# Predictions of a model fitted to DFT for materials that may not exist

Q: What does ML-r2SCAN give for LaY2Ir in Pnma?
A: The Fermi-level density of states g(EF) in the presence of SOC is 0.84 per eV per atom.